crystal, symmetry, theory, result
CoRh6, "R-3, No. 148", ML-DFT (LDA), formation energy 0.0 eV per atom
Cu(111)/ScPO4(100) interface, -, ML-r2SCAN+rVV10 with HSE06 band edges, electron barrier 2.1 eV